crystal, space group, case, theory, remark, result
hexagonal BeO(10-10) grown on perovskite CaSnO3(001), -, -, ML-r²SCAN+rVV10, this method failed a lab check, work of separation (WoS) 1.68 J m⁻²
NiCuO2, P21/m, (10-1) surface, ML-r²SCAN+U+rVV10, -, ionization energy 5.18 eV
triberyllium dinitride, Ibca, H_i center, ML-r²SCAN+rVV10 with HSE06 band edges, further charges may be stable, (0/−) thermodynamic transition level above the valence band edge 2.90 eV
"GaAs0.0625Sb0.9375/AlAs0.125Sb0.875 heterostructure, coherently strained to (001)-oriented GaAs", -, -, ML-HSE06 + spin-orbit coupling, this method failed a lab check, CBM of AlAs0.125Sb0.875 relative to GaAs0.0625Sb0.9375 -0.23 eV
potassium francium indium iodide K2FrInI4, P2/m, -, ML-r²SCAN+rVV10, -, conduction-band effective mass 0.57 m_0
amorphous Sn0.58In0.31Al0.11O1.79, -, -, ML-r²SCAN+rVV10, a learned potential made the glass, modulus of elasticity 125 GPa
"In0.0625Al0.9375P/GaP0.0625Sb0.9375 heterostructure, coherently strained to (001)-oriented In0.47Al0.53As", -, -, ML-HSE06 + spin-orbit coupling, this method failed a lab check, VBM of In0.0625Al0.9375P relative to GaP0.0625Sb0.9375 -1.41 eV
CaCuSF, P4/nmm, "Mg_Cu center, at the chemical potential limit most favorable to the defect", ML-r²SCAN with HSE06 band edges, further charges may be stable, formation energy with the Fermi level at midgap 2.11 eV